Neural-network predictions for materials that may not exist

Within ML-r2SCAN+rVV10, monolayer HfSe2 supported on Cu (110) is found to have a unrelaxed work of separation of 1.00 J/m².

monolayer WS2 on TiS2 was studied in ML-r2SCAN+rVV10, where its unrelaxed work of separation equals 0.28 J/m².

Within ML-r2SCAN+rVV10, monolayer PtTe2 supported on HfN (100) is found to have a unrelaxed work of separation of 1.59 J/m².

Within ML-r2SCAN+rVV10, monolayer PtSe2 supported on MoSi2 (110) is found to have a unrelaxed work of separation of 1.13 J/m².